Estimated by a model fitted to DFT

Task: estimate the surrogate r²SCAN+rVV10 result for Cu (110) on a V<sub>3</sub>Ge (100) substrate.
Answer: work of separation 3.57 J/m²

Task: estimate the surrogate r²SCAN+rVV10 result for a film of W (110) on Li<sub>2</sub>O (110) (antifluorite structure) (remark: this method failed a lab check: a work of adhesion's change between two substrates).
Answer: work of separation 1.62 J/m²

Task: estimate the surrogate r²SCAN+rVV10 result for Zn(0001) on ZrO2(111) (baddeleyite structure) (remark: this method failed a lab check: a work of adhesion's change between two substrates).
Answer: work of separation 0.75 J/m²

Q: What does surrogate r²SCAN+rVV10 give for I-4 Zr3Te(101) on Pmmm KAuO2(010) (remark: this method failed a lab check: work of separation)?
A: The work of separation is 1.85 J/m².

Task: estimate the surrogate r²SCAN+rVV10 result for TiB<sub>2</sub> (0001) on a Ba<sub>2</sub>TiSi<sub>2</sub>O<sub>8</sub> (110) substrate (remark: this method failed a lab check: work of separation).
Answer: work of separation 2.63 J/m²

Q: What does surrogate r²SCAN+rVV10 give for HoTl (110) on a Zr<sub>3</sub>O (10-11) substrate?
A: The work of separation is 2.63 J/m².

Q: What does surrogate r²SCAN+rVV10 give for TaSb<sub>2</sub> (001) on a RbH (110) substrate (remark: this method failed a lab check: work of separation)?
A: The work of separation is 0.92 J/m².

Q: What does surrogate r²SCAN+rVV10 give for CaPdF<sub>6</sub> (01-12) on a LaBO<sub>3</sub> (011) substrate?
A: The work of separation is 0.69 J/m².

Q: What does surrogate r²SCAN+rVV10 give for ZnTe (111)A on a CuPN<sub>2</sub> (100) substrate?
A: The work of separation is 1.39 J/m².

Task: estimate the surrogate r²SCAN+rVV10 result for Tm (0001) on a KNdS<sub>2</sub> (0001) substrate (remark: this method failed a lab check: work of separation).
Answer: work of separation 0.38 J/m²

Task: estimate the surrogate r²SCAN+rVV10 result for KHoS<sub>2</sub> (0001) on a BaMg<sub>2</sub>As<sub>2</sub> (0001) substrate.
Answer: work of separation 0.3 J/m²

Q: What does surrogate r²SCAN+rVV10 give for Pm-3m YPd3(100) on Pnma MgB4(101) (remark: this method failed a lab check: work of separation)?
A: The work of separation is 2.85 J/m².